Estimates for ideal, clean interfaces

Crystal & Functional & Remark & W$_{sep}$ [J/m2] \\
\hline
CoSi$_{2}$(111) deposited on ScPO$_{4}$(100) & ML-estimated r2SCAN+rVV10 & this method failed a lab check: work of separation & 0.57 \\
I4/mmm Pt2Si(101) on I4/mmm Y2BiO2(101) & ML-estimated r2SCAN+rVV10 & - & 1.57 \\
Pt$_{3}$Sn(111) deposited on Al$_{2}$O$_{3}$(100) (β-gallia type) & ML-estimated r2SCAN+rVV10 & this method failed a lab check: a work of adhesion's change between two substrates & 0.6 \\
Sc$_{5}$Ge$_{3}$(10-10) deposited on Cd(0001) & ML-estimated r2SCAN+rVV10 & - & 2.04 \\
CrB(111) deposited on RbHoSe$_{2}$(10-11) & ML-estimated r2SCAN+rVV10 & this method failed a lab check: work of separation & 0.86 \\
Pmmn Cu3Al(001) on Pnma Ca2Ge(100) & ML-estimated r2SCAN+rVV10 & this method failed a lab check: work of separation & 1.5 \\
AgMg(110) on PtCoO2(11−20) (delafossite structure) & ML-estimated r2SCAN+rVV10 & this method has passed no lab check, and failed one on pairs that react & 2.67 \\
Fm-3m Rb2O(100) on Pnma Sr2Sn(100) & ML-estimated r2SCAN+rVV10 & - & 1.02 \\
Ba(110) deposited on TiSi$_{2}$(111) (C49 type) & ML-estimated r2SCAN+rVV10 & this method has passed no lab check, and failed one on pairs that react & 1.94 \\
Ta$_{2}$Ni(110) deposited on Ir(111) & ML-estimated r2SCAN+rVV10 & - & 6.25 \\
Sr(001) on RhSi(001) (FeSi structure) & ML-estimated r2SCAN+rVV10 & this method has passed no lab check, and failed one on pairs that react & 2.06 \\
PtGe(001) deposited on AlP(100) & ML-estimated r2SCAN+rVV10 & this method failed a lab check: work of separation & 1.63 \\
Ca(001) on SiO2(100) (rutile structure) & ML-estimated r2SCAN+rVV10 & this method failed a lab check: a work of adhesion's change between two substrates & 0.86 \\
Rh(001) deposited on C40-type TaSi$_{2}$(11−21) & ML-estimated r2SCAN+rVV10 & this method has passed no lab check, and failed one on pairs that react & 5.16 \\
CaTi$_{2}$O$_{4}$(010) deposited on Au(100) & ML-estimated r2SCAN+rVV10 & - & 2.07 \\
P42/nmc ZrO2(001) on Fd-3m MgAl2O4(100) & ML-estimated r2SCAN+rVV10 & - & 3.08 \\